Formula & Symmetry & System & Theory & Remark & Result \\
\hline
orthorhombic CaCl$_{8}$RaSr$_{2}$ & Pmmm & - & ML-r2SCAN+rVV10 & - & predicted least direct gap 5.6 eV \\
Ca2CeThN4 & P2/m & - & ML-r2SCAN shifted to the HSE06 gap & - & birefringence at 589 nm 0.4 \\
trigonal La$_{12}$NPd$_{4}$V & P3m1 & - & ML-r2SCAN & - & interband ε2 (0.5 eV) 86 \\
trigonal Ac$_{2}$BaTaTe$_{2}$ & P$\bar{3}$m1 & - & ML-r2SCAN+rVV10 & - & volume 36 Å³ per atom \\
tetragonal Au$_{2}$O$_{4}$Sr & I4$_{1}$/a & (101) surface & ML-r2SCAN & - & predicted gap at face 0.5 eV \\
SrScNi2Zn & I-4m2 & - & ML-r2SCAN & - & interband ε2 (1 eV) 29 \\
rhombohedral ordered Sr$_{0.5}$Ca$_{0.5}$RuO$_{4}$ & R$\bar{3}$ & - & ML-r2SCAN & - & gap slope with pressure -11 meV/GPa \\
triclinic Ge$_{4}$Si$_{3}$Sn$_{5}$ & P1 & - & ML-r2SCAN & - & largest longitudinal e 0.1 C/m² \\
orthorhombic Co$_{4}$O$_{11}$Ra$_{4}$ & Cmmm & - & ML-r2SCAN+U & - & highest longitudinal phonon frequency at gamma 677 cm-1 \\
orthorhombic Be$_{2}$S$_{4}$Sb & Pmn2$_{1}$ & - & ML-r2SCAN & - & cohesive energy 3.9 eV/atom \\
monoclinic K$_{2}$O$_{7}$P$_{2}$Sr & P2$_{1}$/c & - & ML-r2SCAN & - & electron mass (along c) 0.5 m_e \\
ScB$_{12}$ (100) (Fm$\bar{3}$m)/Zr$_{3}$Ge (110) (P4$_{2}$/n) junction & - & - & ML-r2SCAN+rVV10 & - & shortest distance across 2.2 Å \\
trigonal CHf$_{2}$NZr$_{4}$ & P$\bar{3}$m1 & - & ML-r2SCAN & - & wavelength (dip in reflectance) 496 nm \\
Ca2MnAsSe5 & Cmc21 & - & ML-r2SCAN+rVV10 & - & lowest plasma frequency 0.9 eV \\
amorphous Si92C8 at 2.317 g/cm³ & - & - & ML-r2SCAN+rVV10 & a learned potential made the glass; the potential biases the coordination & mean coordination 4 \\
R-3c Zr3O(10-11) on Fm-3m Fe3Si(110) & - & - & ML-r2SCAN+rVV10 & - & contact potential -1.6 eV \\